Surrogate-model predictions

Task: estimate the ML-r²SCAN+rVV10 result for CsCl-type PrMg (110) on an antifluorite K₂Te (110) substrate (remark: this method failed a lab check: work of separation).
Answer: work of separation (WoS) 0.61 J/m²

Task: estimate the ML-r²SCAN+rVV10 result for orthorhombic Y₄C₅ (010) on a rhombohedral Bi₂Te₃ (0001) substrate (remark: this method failed a lab check: work of separation).
Answer: work of separation (WoS) 1.71 J/m²